* monoclinic C₅H₈ClN₃ [C2/m]: ML-HSE06 high-frequency dielectric constant 2.77
* SrMoF5 [C2/c]: ML-HSE06 high-frequency dielectric constant 2.09
* rhombohedral Nd₂O₃ [R3̄c]: ML-HSE06 high-frequency dielectric constant 3.86
* orthorhombic Gd₂BaO₄ [Pnma]: ML-HSE06, on the structure from r2SCAN ion-clamped dielectric constant from the HSE06 hybrid functional 3.93
* triclinic Zr₁₅SbO₇N₁₇ [P1]: ML-r²SCAN electronic contribution to the dielectric constant from r2SCAN 7.56
* monoclinic FeMg₅O₆ [C2/m]: ML-r2SCAN+U and HSE06 high-frequency dielectric constant 3.25
* orthorhombic GaKF₄ [I2₁2₁2₁]: ML-HSE06 high-frequency dielectric constant 1.95
* monoclinic CoMgAl₂O₆ [P2₁/c]: ML-r2SCAN+U and HSE06 high-frequency dielectric constant 4.68
* tetragonal Be₄CsP₃ [P4/mmm]: ML-HSE06 high-frequency dielectric constant 7.09
* monoclinic HfTiO₄ [P2₁/c]: ML-r²SCAN high-frequency dielectric constant 5.53
* monoclinic CaRb₃H₅ [P2₁]: ML-r²SCAN high-frequency dielectric constant 2.71
* monoclinic WMo₂Al₂O₁₂ [C2/m]: ML-r2SCAN+U and HSE06 high-frequency dielectric constant 3.25
* CdZn3Te4 [I-42m]: ML-r²SCAN electronic contribution to the dielectric constant from r2SCAN 7.72
* triclinic Sn₂AgNb₂O₈F₃ [P1̄]: ML-r2SCAN and r2SCAN+rVV10 high-frequency dielectric constant 3.94
* cubic Lu₂Ca₃O₆ [I4̄3d]: ML-r2SCANh high-frequency dielectric constant 3.53
* trigonal Cd₂CaAs₂ [P3̄m1]: ML-HSE06 high-frequency dielectric constant 10.9